Estimates, from a fitted model

For each compound: ML-estimated fundamental band gap [electron-volts]; ML-estimated bulk modulus [GPa]
Ag2Gd4Cu4S9: 1.81 69
Na2ZnGeSe4: 2.38 28.6
Ag8SiSe6: 1.09 48.0
CeV2B0.8Bi0.2O8: 2.11 98
EuZn3Sc4O12: 3.33 167
CsO3RbZr: 4.81 51
TiIO: 1.73 34.8
B0.05Al0.95Sb: 1.46 59
Zn0.48Cd0.32In2.1Ag0.1Te4: 1.10 29.5
Ga0.61In0.39Se: 1.48 31.8
Ba0.9Pr0.1ZrO3: 4.99 152
Ho3W4O16F: 3.95 130
Mg2Ga0.6Al0.4AgS4: 3.29 64
In1.6Pb0.4O3: 2.79 162
AlSi0.87Sn0.13Te3: 1.30 28.2
CsCo2I3: 1.78 14.4
LaSm3GeTe7: 0.64 54
Al9.75In3.25Tl3S21: 2.94 29.4
Zn0.9Ca0.1GeN2: 3.08 170
Na0.46Ag0.04GePb1.75Se4: 1.32 30.7
Na3WIO4: 4.46 30.3
KScSe1.8S0.2O6: 5.28 34.7
Mo3S8Ni2: 0.58 81
Ag0.3Na2.7AlF6: 6.20 51